Surrogate-model predictions

monoclinic HfO2, Ti_Hf–K_Hf center; ML-DFT-HSE06 (remark: shallow levels aren't counted); (-/3-) CTL above the VBM 1.93 eV